Estimated by a model fitted to DFT

Compound & Method & Remark & Work of separation [J/m²] \\
\hline
rhombohedral InSe(0001)/orthorhombic Cu2ZnSiS4(010) interface & estimated r2SCAN+rVV10 & - & 0.26 \\
cubic Pt(100)/tetragonal Si3Ge(110) [diamond structure (100)] interface & estimated r2SCAN+rVV10 & this method failed a lab check: work of separation & 4.38 \\
cubic GaAs(100)/tetragonal Ba2CaWO6(110) interface & estimated r2SCAN+rVV10 & - & 1.46 \\
cubic PdCu3(110)/cubic Cs2PtCl6(110) interface & estimated r2SCAN+rVV10 & this method failed a lab check: work of separation & 0.64 \\
cubic ZrC(100)/monoclinic Pd7Se2(10-1) interface & estimated r2SCAN+rVV10 & - & 2.66 \\
P63/mmc Ti2InN(0001) on P63/mmc ScTe(10-10) & estimated r2SCAN+rVV10 & - & 1.52 \\
hexagonal NbN(10-12)/cubic ScPtSb(110) interface & estimated r2SCAN+rVV10 & this method failed a lab check: work of separation & 2.69 \\
R-3m SrSn2As2(0001) on R-3m KLaTe2(01-12) & estimated r2SCAN+rVV10 & this method failed a lab check: work of separation & 0.27 \\